Estimated by a model fitted to DFT

We ran surrogate r2SCAN+rVV10 on NbIr3(111) [Pm-3m] on a BaNiO3(10-10) [P6_3/mmc] substrate (remark: this method failed a lab check: work of separation) and found that its W_sep is 1.75 J/m2.
We ran surrogate r2SCAN+rVV10 on ZrIr3(111) [Pm-3m] on a Ta2O5(100) [C2/c] substrate (remark: this method failed a lab check: work of separation) and found that its W_sep is 1.92 J/m2.
When I4/mmm Rb2CaH4(001) on Pm-3m BaSnO3(100) is calculated with surrogate r2SCAN+rVV10, the W_sep is 1.17 J/m2.
When Sc2O2S(0001) [P6_3/mmc] on an YAlO3(110) [Pnma] substrate is calculated with surrogate r2SCAN+rVV10, the W_sep is 1.07 J/m2.